{"formula": "Ba(H2SO4)2(HSO4)2", "sg": "P21/c", "xc": "ML-r²SCAN+rVV10", "mean electron mass [m_e]": 0.57}
{"formula": "DyWB4", "sg": "#55", "xc": "ML-r²SCAN", "mean electron mass [m_e]": 0.48}
{"formula": "Na3Y3ZrSe8", "sg": "#166", "xc": "ML-r²SCAN", "mean electron mass [m_e]": 0.65}
{"formula": "MgZn2S3", "sg": "#36", "xc": "ML-HSE06 with spin-orbit coupling where it matters, over all directions", "mean electron mass [m_e]": 0.236}